a-Al$_{0.8}$Sr$_{0.2}$O$_x$
functional: ML-r²SCAN
remark: a learned potential made the glass
static dielectric constant: 9

a-Te$_{0.38}$Bi$_{0.37}$Si$_{0.25}$
functional: ML-r²SCAN+D3
remark: a learned potential made the glass
formation energy: -0.1 eV/atom

HgIn6Se10 (C2)
functional: ML-r²SCAN+rVV10
hole mass: 1.1 m_e

R-3 ZnSnF6(01-12) on Fm-3m Li2O(111)
functional: ML-r²SCAN+rVV10 with HSE06 band edges
valence offset (film less substrate): -5.2 eV

GaAs$_{1-x}$P$_x$ (x = 0.4375)/Al$_x$Ga$_{1-x}$As (x = 0.4375) heterostructure, coherently strained to (110)-oriented Al$_{0.5625}$Ga$_{0.4375}$As
functional: ML-HSE06 + spin-orbit coupling
remark: this method failed a lab check
hole barrier from the first layer into the second: 0.1 eV

BaCa$_5$Te$_6$ (No. 12), (001) slab, from the bulk band edges
functional: ML-HSE
ionization energy: 3.9 eV

As$_2$S$_3$ homobilayer (parent space group 2)
functional: ML-r²SCAN+rVV10
remark: this method failed a lab check
work of separation: 0.26 J/m²

Li(110) in contact with zinc blende-structured SiC(110)
functional: ML-r²SCAN+rVV10 with HSE06 band edges
electron barrier: 0.6 eV

Rh-doped Cu at 800 K
functional: ML-r²SCAN
free energy of segregation to grain boundaries: -0.1 eV

Cs2NaScF6 (Fm-3m), (100) surface
functional: ML-r²SCAN
ionization energy: 7.1 eV

ordered RbSn$_{0.5}$Si$_{0.5}$Te$_2$ (No. 14)
functional: ML-r²SCAN+rVV10
bulk modulus: 15 GPa

crednerite CuMnO$_2$, (31$\bar{2}$) slab, from the bulk band edges
functional: ML-r²SCAN+U
ionization energy: 5.0 eV